1. ordered GaAs0.25P0.75 (space group P-43m, No. 215), pair of As_Ga and Ga_As antisite defects, charge: 0: ML-DFT (r2SCAN) close anti-site pair energy 2.90 eV